# A fitted model's guesses (not simulated directly)

1. CaY$_{2}$Sb$_{2}$ (P4/mbm): ML-r2SCAN+rVV10 daylight transmission at 10 nm thickness 36.4 %
2. BaCa$_{2}$GdAu$_{4}$ (R$\bar{3}$m): ML-DFT (r2SCAN) daylight transmission at 10 nm thickness 52.5 %
3. Y$_{4}$Ag$_{3}$Sn$_{4}$Au$_{2}$F$_{4}$ (C2/c): ML-DFT (r2SCAN) daylight transmission at 10 nm thickness 27.4 %
4. Mg$_{2}$Mn$_{2}$Cd$_{2}$FeNi$_{4}$ (P4/mmm): ML-DFT (r2SCAN) daylight transmission at 10 nm thickness 30.2 %
5. LaAg$_{2}$Zn (Cmcm): ML-DFT (r2SCAN) daylight transmission at 10 nm thickness 35.8 %
6. Sr$_{2}$PtAuGe$_{2}$ (P$\bar{6}$m2): ML-r2SCAN+rVV10 daylight transmission at 10 nm thickness 44.2 %
7. SrCoSn3 (I4mm): ML-DFT (r2SCAN) daylight transmission at 10 nm thickness 22.3 %
8. Pt$_{5}$TlZr (P4/mmm): ML-DFT (r2SCAN) daylight transmission at 10 nm thickness 11.5 %
9. Ho$_{2}$Cr$_{2}$Si$_{3}$ (Pna2$_{1}$): ML-DFT (r2SCAN) daylight transmission at 10 nm thickness 24.8 %
10. MgGe$_{2}$Pt$_{3}$ (P6$_{3}$/mmc): ML-DFT (r2SCAN) daylight transmission at 10 nm thickness 26.7 %
11. La$_{2}$ZnGa$_{5}$SiIrPd$_{4}$ (P$\bar{4}$m2): ML-DFT (r2SCAN) daylight transmission at 10 nm thickness 30.6 %
12. NaZrSnRu$_{2}$ (Fm$\bar{3}$m): ML-DFT (r2SCAN) daylight transmission at 10 nm thickness 25.2 %
13. HfMg$_{14}$Al$_{15}$Zn$_{7}$W$_{7}$ (Amm2): ML-DFT (r2SCAN) daylight transmission at 10 nm thickness 18.4 %
14. SrNi2Zn10 (Fmmm): ML-DFT (r2SCAN) daylight transmission at 10 nm thickness 20.0 %
15. Au2Ta2Ru (I4/mmm): ML-DFT (r2SCAN) daylight transmission at 10 nm thickness 16.8 %
16. ZrNbRu$_{2}$ (P4/mmm): ML-DFT (r2SCAN) daylight transmission at 10 nm thickness 15.6 %